Values estimated by a neural network for known or invented materials

We ran ML-r²SCAN on monoclinic CuHP2O6 [C2/c] and found that its electronic permittivity is 2.76. When LiBa2InS4 [P21/m] is calculated with ML-r2SCAN and r2SCAN+rVV10, the electronic permittivity is 4.82. When tetragonal Hg2CeF8 [I-42m] is calculated with ML-HSE06, the electronic permittivity is 3.03. When monoclinic MnYK14Se7S3 [Cm] is calculated with ML-r2SCAN and r2SCAN+rVV10, the electronic permittivity is 3.62. When CdGa2Te4 [I-4] is calculated with ML-r²SCAN, the electronic permittivity by r2SCAN is 8.6. We ran ML-r2SCAN and HSE06 on Li2Pt2Ti2O9 [I-4m2] and found that its electronic permittivity is 5.28. We ran ML-HSE06 on trigonal SiMoSeS3 [P3m1] and found that its electronic permittivity is 8.9. We ran ML-HSE06 on K2PtF6 [P-3m1] and found that its electronic permittivity is 2.31. When orthorhombic Dy2SiSe5 [P2_12_12_1] is calculated with ML-r²SCAN, the electronic permittivity is 7.73. We ran ML-r²SCAN on Pb2TeSe [P21/m] and found that its electronic permittivity is 18.2. We ran ML-HSE06 on monoclinic FeTlS2 [C2/m] and found that its electronic permittivity is 6.96. We ran ML-r²SCAN on KCoMnTe2 [Cc] and found that its electronic permittivity by r2SCAN is 7.35. When Ba2GeO4 [P21/c] is calculated with ML-HSE06, the electronic permittivity is 3.30. We ran ML-r²SCAN on monoclinic CsInTe2O8 [C2/m] and found that its electronic permittivity by r2SCAN is 3.01. We ran ML-r²SCAN on orthorhombic AlO2H [Pnma] and found that its electronic permittivity is 2.90. We ran ML-HSE06 on monoclinic W2O11V2 [Cm] and found that its electronic permittivity is 4.78. We ran ML-r²SCAN on monoclinic BaSeO4 [P2/c] and found that its electronic permittivity by r2SCAN is 2.99. We ran ML-HSE06 on monoclinic PbFeLaCaO6 [Pc] and found that its electronic permittivity is 4.99. We ran ML-HSE06 on Cs2HgI4 [I4/mmm] and found that its electronic permittivity is 3.85. We ran ML-r²SCAN on tetragonal Cd3ZnTe2Se2 [P-4m2] and found that its electronic permittivity by r2SCAN is 7.20. When orthorhombic Sc2GeS5 [Pmmn] is calculated with ML-r²SCAN, the electronic permittivity is 6.09. We ran ML-r²SCAN on tetragonal SnZnLi2Se4 [I-42m] and found that its electronic permittivity by r2SCAN is 5.73. When orthorhombic Sn2AsO4Cl [Ama2] is calculated with ML-r²SCAN, the electronic permittivity is 4.40. We ran ML-r²SCAN on orthorhombic Ru2Bi3K8NF18 [Pca2_1] and found that its electronic permittivity is 2.75. We ran ML-HSE06 on tetragonal Np2O2BrCl [P4mm] and found that its electronic permittivity is 4.63. We ran ML-r²SCAN on orthorhombic Ti3Ta3HfLaO17 [Ibam] and found that its electronic permittivity by r2SCAN is 5.51. We ran ML-r2SCAN and r2SCAN+rVV10 on monoclinic VLiCs2Te3S [Pm] and found that its electronic permittivity is 5.25. We ran ML-r²SCAN on PtTi2O6 [P2/m] and found that its electronic permittivity is 7.71. We ran ML-r2SCAN+U and HSE06 on Al3Co11Cu2Ge3O22 [P41] and found that its electronic permittivity is 4.37. We ran ML-r²SCAN on monoclinic Gd2BaSi3O10 [P2_1/m] and found that its electronic permittivity is 3.16. When Cd2ZnGaSi2As5Te [P1] is calculated with ML-HSEsol, the electronic permittivity is 10.0. When ScSb3(PO4)6 [R3] is calculated with ML-HSE06, the electronic permittivity is 2.69.